Y3In5 (Cmcm) was studied in ML-r²SCAN+rVV10, where its bulk modulus equals 67 GPa. NaLiTi4Se6 (R3) was studied in ML-optB86b-vdW, where its predicted band gap equals 0.0 eV. Within ML-r²SCAN with HSE06's shift, a-Ge-In-As (12 at.% In and 8 at.% As, balance Ge) (remark: a learned potential made the glass; this method failed a lab check) is found to have a predicted Tauc gap of 0.3 eV. Within ML-r²SCAN with HSE06 band edges, a Ca5Si3 contact on AlN(000-1) (remark: this method failed a lab check) is found to have an electron barrier of 2.9 eV. The (001) surface of TaPaMgNa2Se6 (P2/m) was studied in ML-r²SCAN+rVV10, where its surface energy equals 0.5 J/m². Within ML-r²SCAN+rVV10 with HSE06 band edges, Pd(111) on GeO2(100) (rutile structure) is found to have an electron barrier of 0.0 eV. PtPdY2 (Pmn21) was studied in ML-r2SCAN, where its predicted band gap equals 0.0 eV. Within ML-r²SCAN+rVV10, Ge2Co2BSb (Pnma) is found to have a shear modulus of 90 GPa. Within ML-r²SCAN+rVV10, Cs2P2S6 (Immm) is found to have a predicted band gap of 2.2 eV. Within ML-r²SCAN+rVV10, LiNaCsSb (P-3m1) is found to have a shear modulus of 10 GPa. Within ML-HSE06 with spin–orbit coupling, the interface of GaSb0.3125As0.6875 with Sn on MgS(001) (remark: this method failed a lab check) is found to have a hole barrier from the first layer into the second of 0.0 eV. Fm-3m Au(100) on Fm-3m CaF2(110) was studied in ML-r²SCAN+rVV10 with HSE06 band edges (remark: this method failed a lab check), where its electron barrier equals 4.8 eV. Within ML-r²SCAN+rVV10, MgRb6Cl8 (Fm-3m) is found to have a predicted band gap of 5.2 eV. amorphous lanthanum gallium niobium oxide (Ga/(La+Ga+Nb) = 0.24, Nb/(La+Ga+Nb) = 0.14) was studied in ML-r2SCAN (remark: a learned potential made the glass), where its static dielectric constant equals 22. a Sr5Si3 contact on GaP(110) was studied in ML-r2SCAN, where its interface energy equals -0.3 J/m². NbGd3O7 (Pnma) was studied in ML-r2SCAN, where its predicted band gap equals 3.3 eV.